| Crystal | Space group | Functional | Result |
|---|---|---|---|
| ReSi contact to 4H-SiC(000-1) | - | ML-r2SCAN | interface energy 1.94 J/m² |
| ZnZrN (zinc zirconium nitride) | I4/mmm | ML-r2SCAN | energy of formation -1.12 eV/atom |
| Th₂(CN₂)NCl | Cmmm | ML-r2SCAN | hole mass 1.18 m_e |
| Mg3CrIr4 | Cmmm | ML-r2SCAN | energy of formation -0.35 eV/atom |